Machine-learning estimates, not calculations

When a fcc Co(110)/hexagonal AuSn(10-11) junction is calculated with ML-predicted r2SCAN+rVV10, the work of separation is 3.02 J/m².
We ran ML-predicted r2SCAN+rVV10 on Pm-3n Nb3Sn(111) on P42/mnm TaO2(100) and found that its work of separation is 1.92 J/m².